Estimated by a model fitted to DFT

{"compound": "cubic CuI(110)/hexagonal BaAgSb(10-10) interface", "method": "estimated r2SCAN+rVV10", "work of separation [J m⁻²]": 0.46}
{"compound": "R3m Sb2TeSe2(0001) on I222 Ag2BaSnSe4(010)", "method": "estimated r2SCAN+rVV10", "work of separation [J m⁻²]": 0.24}
{"compound": "rhombohedral Bi4Te3(10-14)/hexagonal MgTe(10-10) interface", "method": "estimated r2SCAN+rVV10", "work of separation [J m⁻²]": 0.52}
{"compound": "Fm-3m Ir(111) on I-42d ZnCN2(110)", "method": "estimated r2SCAN+rVV10", "remark": "this method failed a lab check: work of separation", "work of separation [J m⁻²]": 1.04}
{"compound": "orthorhombic Cu3AsS4(110)/tetragonal SnO2(100) interface", "method": "estimated r2SCAN+rVV10", "work of separation [J m⁻²]": 0.39}
{"compound": "Fm-3m Ca(111) on P6/mmm LaZn5(10-10)", "method": "estimated r2SCAN+rVV10", "work of separation [J m⁻²]": 1.81}
{"compound": "cubic Ir(110)/hexagonal TaB2(0001) interface", "method": "estimated r2SCAN+rVV10", "work of separation [J m⁻²]": 6.56}
{"compound": "Ta-terminated aluminium diboride-structured TaB2(0001)/Ir(001) interface", "method": "estimated r2SCAN+rVV10", "remark": "this method has passed no lab check, and failed one on pairs that react", "work of separation [J m⁻²]": 7.18}
{"compound": "orthorhombic ScGe(001)/trigonal Ti2O(0001) interface", "method": "estimated r2SCAN+rVV10", "work of separation [J m⁻²]": 3.25}
{"compound": "L12 Ni3Si(111)/α-Co2Si(101) interface", "method": "estimated r2SCAN+rVV10", "work of separation [J m⁻²]": 4.46}
{"compound": "hexagonal Co(10-11)/trigonal AgScSe2(10-10) interface", "method": "estimated r2SCAN+rVV10", "remark": "this method failed a lab check: work of separation", "work of separation [J m⁻²]": 1.85}
{"compound": "face-centered cubic Ac(100)/tetragonal MnAl(001) interface", "method": "estimated r2SCAN+rVV10", "work of separation [J m⁻²]": 2.43}
{"compound": "CsCl-type TiRe(100)/cementite-type Cr3C(010) interface", "method": "estimated r2SCAN+rVV10", "work of separation [J m⁻²]": 6.64}
{"compound": "cubic Ti2C(100)/body-centered cubic Na(110) interface", "method": "estimated r2SCAN+rVV10", "work of separation [J m⁻²]": 0.98}
{"compound": "Fm-3m NaI(110) on F-43m InSb(100)", "method": "estimated r2SCAN+rVV10", "work of separation [J m⁻²]": 0.37}
{"compound": "cubic LaPb3(100)/tetragonal PtS(001) interface", "method": "estimated r2SCAN+rVV10", "remark": "this method failed a lab check: work of separation", "work of separation [J m⁻²]": 1.55}